Rough figures, taken from calculations and perturbed at random

Q: What does approximate HSE06 give for the Ge_Al–O_i pair in alpha-alumina (R-3c)?
A: The double donor level (+2/+1) above Ev is 1.76 eV.

Task: estimate the approximate HSE06 result for La on Hf's site next to Zr on Hf's site in monoclinic HfO2 (P21/c).
Answer: double donor level (+2/+1) above Ev 0.61 eV

Task: estimate the approximate HSE06 result for the Be_Ga–Fe_Ga pair in β-gallium oxide (C2/m).
Answer: donor level (+1/0) above Ev 0.52 eV

Q: What does approximate HSE06 give for F on O's site next to Ta on Hf's site in HfZrO4 (Pc) (an ordered alloy) (remark: F_O–Ta_Hf(-6) may not be converged; some electrons of F_O–Ta_Hf(-6) may be the host's own)?
A: The transition level (-2/-6) above Ev is 5.39 eV.